Learned estimates of DFT results.

With ML-HSE06 + spin-orbit coupling, we obtain for the Ge/Si₀.₈₇₅Ge₀.₁₂₅ heterojunction, pseudomorphic on GaAs(001) (remark: this method failed a lab check) a conduction band offset Ec(Si₀.₈₇₅Ge₀.₁₂₅) − Ec(Ge) of -0.6 eV. Calculations on AlO(110) [P4₁2₁2, No. 92] (from the bulk band edges) with ML-DFT (r2SCAN) yield a VBM depth below vacuum of 5.5 eV. Calculations on ZrCo3H4O10 [P-1] with ML-r²SCAN+U+rVV10 yield a compression modulus of 106 GPa. With ML-DFT (r2SCAN), we obtain for La₈AgSi₂ [P222, No. 16] an enthalpy of formation of -0.3 eV per atom. Calculations on Nd3Ti2Cu3Ge7Pd9 [C2/m] with ML-r²SCAN, quasi-harmonic to first order yield an αV/3 at 300 K (r2SCAN) of 13 10⁻⁶/K. With ML-r²SCAN+rVV10, we obtain for Ca₇Pm₅Tl₂Mg₂N₄(110) [P2/m, No. 10] a surface formation energy of 1.0 J m⁻². With ML-r²SCAN+rVV10 with HSE06 band edges, we obtain for I4/mcm Mo5Si3(100) on P-3m1 HfS2(0001) (remark: this method failed a lab check) a φBn of 0.3 eV. Calculations on a-Co-Al (32 at.% Al, balance Co) with ML-DFT (r2SCAN) (remark: a learned potential made the glass) yield a density of 6.9 g/cm^3.